{"compound": "germanium-arsenic-sulfur glass (30 at.% Ge, 9 at.% As and 61 at.% S)", "method": "ML-r2SCAN+D3", "remark": "a learned potential made the glass", "energy of formation [eV atom⁻¹]": -0.2}